Crystal & Symmetry & Theory & Remark & Maximum zone-center phonon frequency (no LO-TO splitting) [cm⁻¹] \\
\hline
Cu2 S6 Ta9 Te1 & R3m, No. 160 & ML-r²SCAN & without LO-TO splitting & 411 \\
aluminum niobate & P-6, No. 174 & ML-r²SCAN+U & without LO-TO splitting & 1012 \\
barium zinc orthosilicate & C2, No. 5 & ML-r²SCAN & without LO-TO splitting & 967 \\
Al2 Cr2 O9 Sb2 & Pbam, No. 55 & ML-r²SCAN & without LO-TO splitting & 886 \\
zirconium dibromide & R-3m, No. 166 & ML-r²SCAN & without LO-TO splitting & 265 \\
Al1 Ga2 S4 & P63/mmc, No. 194 & ML-r²SCAN+rVV10 & without LO-TO splitting & 452 \\
Ca4As2O & I4/mmm & ML-r²SCAN+rVV10 & without LO-TO splitting & 423 \\
Ag1 Al1 Ge1 O4 & I-4, No. 82 & ML-r²SCAN & without LO-TO splitting & 877 \\
HgPb4O5 & Cmc21 & ML-r²SCAN & without LO-TO splitting & 555 \\
Ba3 Mn1 Te5 & Fm-3m, No. 225 & ML-r²SCAN+rVV10 & without LO-TO splitting & 189 \\
TaTi7N8 & Fm-3m & ML-r²SCAN & without LO-TO splitting & 627 \\
Hg1 Rb1 Se3 Y1 & Cmcm, No. 63 & ML-r²SCAN+rVV10 & without LO-TO splitting & 207 \\
Al1 O4 Sr1 Zn1 & C2/c, No. 15 & ML-r²SCAN+U & without LO-TO splitting & 856 \\
Ag2 Co3 Ni2 Pd1 Ta4 & P3m1, No. 156 & ML-r²SCAN & without LO-TO splitting & 290 \\
C27H41NO8S & P1, No. 1 & ML-r²SCAN & without LO-TO splitting & 3195 \\
LiBe4P3 & P42/mnm & ML-r²SCAN+rVV10 & without LO-TO splitting & 638 \\
Al1 Li1 S3 Zn1 & Cc, No. 9 & ML-r²SCAN & without LO-TO splitting & 471 \\
Sb1 Se3 Y1 & P21/c, No. 14 & ML-r²SCAN+rVV10 & without LO-TO splitting & 234 \\
As3 Ga2 Sc1 & C2, No. 5 & ML-HSEsol & without LO-TO splitting & 298 \\
In2 Mg1 O6 Sn1 & R3, No. 146 & ML-r²SCAN+U & without LO-TO splitting & 639 \\
Ba2 La1 Nb1 O6 & C2/m, No. 12 & ML-HSE06 & without LO-TO splitting & 785 \\
Br7 Hf1 La1 & P21, No. 4 & ML-r²SCAN & without LO-TO splitting & 230 \\
Ba1 C1 Ge1 N2 O2 & Cm, No. 8 & ML-PBE0 & without LO-TO splitting & 2279 \\
Ba7 Bi5 Lu3 O24 & P21/m, No. 11 & ML-r²SCAN & without LO-TO splitting & 707 \\